Compound & Symmetry & Method & Predicted Eg [eV] \\
\hline
Ga8C3N & P6_3mc, no. 186 & ML-r2SCAN & 0.00 \\
MnAl4Fe2SiAg4 & Amm2 & ML-r2SCAN & 0.00 \\